{"compound": "Gd7InNb8O32", "space_group": "C2", "method": "ML-DFT (r2SCAN)", "estimated band gap [eV]": 4.02}
{"compound": "Fe3Hf2Mn", "space_group": "P-6m2", "method": "ML-DFT (r2SCAN)", "estimated band gap [eV]": 0.00}
{"compound": "C4Eu2Mn", "space_group": "Ibam", "method": "ML-DFT (r2SCAN)", "estimated band gap [eV]": 0.00}
{"compound": "BaThGe2C3", "space_group": "Fmm2", "method": "ML-DFT-PBEsol", "estimated band gap [eV]": 0.00}